Formula; Symmetry; System; Method; Median heat-carrier lifetime [ps]
triclinic B₂Th₂O₇; P1̄; temp. 300 K; ML-r²SCAN; 10.6
cubic K₂Pd₃Fe₂O₈(OH)₂; P4̄3m; temp. 300 K; ML-r²SCAN+U; 11.3
triclinic Ba₂Zn₂O₂TeS; P1̄; temp. 300 K; ML-r²SCAN; 12.1
Cu2CdSnTe3Se; Cm; at 300 K; ML-r²SCAN+rVV10; 60